Surrogate-model predictions

Q: What does estimated r2SCAN+rVV10 give for Cu<sub>3</sub>Au(111) bonded to Mg-terminated MgB<sub>2</sub>(0001) (aluminium diboride type) (remark: this method has passed no lab check, and failed one on pairs that react)?
A: The work of separation (WoS) is 2.8 J m-2.

Q: What does estimated r2SCAN+rVV10 give for Pm-3m YZn(100) on P4/mbm RbAlF4(001) (remark: this method failed a lab check: work of separation)?
A: The work of interfacial separation is 0.2 J m-2.